Approximate values from a learned model (not first-principles results):

compound & symmetry & case & functional & remark & result \\
\hline
Co82Si13B5 amorphous alloy & - & - & ML-r2SCAN meta-GGA & a learned potential made the glass & formation energy per atom (E_form) 0.0 eV atom⁻¹ \\
AgRh3S3Sb2 & P212121 & - & ML-r2SCAN meta-GGA & - & r2SCAN high-frequency relative permittivity 22 \\
AsBrHg3O4 & P213 & - & ML-r2SCAN meta-GGA & - & clamped-ion dielectric permittivity ε(∞) 5.0 \\
Ba2Bi2Rh & P21/m & (103) facet & ML-r2SCAN meta-GGA & - & surface formation energy 0.5 J m-2 \\
a-La2O3-Al2O3-SiO2 (40.4 mol% Al2O3 and 16.5 mol% SiO2, balance La2O3) & - & - & ML-r2SCAN meta-GGA & a learned potential made the glass & estimated gap with tail states 4.2 eV \\
Be2K2Na4O5 & P42/mnm & Ga_Be & ML-r2SCAN with HSE06 band edges & further charges may be stable & E(0/+) - E_VBM 2.6 eV \\
crystalline HfMoC2/amorphous Al2O3 stack & - & - & ML-r2SCAN meta-GGA & a learned potential made the glass; this method failed a lab check & effective work function (EWF) 3.9 eV \\
AlGaAs (Al content 68.75%)/Si0.75Ge0.15625Sn0.09375 heterojunction on a (001) In0.375Al0.625As substrate & - & - & ML-HSE06+SOC & this method failed a lab check & Ev(first layer) - Ev(second layer) -0.5 eV \\